Approximate values from a learned model

We ran ML-r²SCAN+rVV10 on orthorhombic Sn2Na2KCl7 [Imm2, #44] and found that its hole mass is 0.36 m_0.